## YAg3Co4O12 (310) (space group Im-3, cubic), from the bulk band edges
ML-r2SCAN results
ionization potential: 6.19 eV